Estimated by a model fitted to DFT

According to ML-predicted r²SCAN+rVV10, P2₁3 RhSi (110)/Fm-3m RbBr (100) (remark: this method failed a lab check: work of separation) has a work of separation per unit area of 0.31 J/m².
At the ML-predicted r²SCAN+rVV10 level, C2/m Nb₂Se (001)/P2₁3 PdGa (100) shows a work of separation per unit area of 1.42 J/m².
According to ML-predicted r²SCAN+rVV10, Cmcm ZrGe2(010) on I4/mmm BaO2(001) (remark: this method failed a lab check: work of separation) has a work of separation per unit area of 4.12 J/m².
At the ML-predicted r²SCAN+rVV10 level, Pm-3m VRh₃ (100)/Cmcm Ta₃N₅ (001) (remark: this method failed a lab check: work of separation) shows a work of separation per unit area of 3.25 J/m².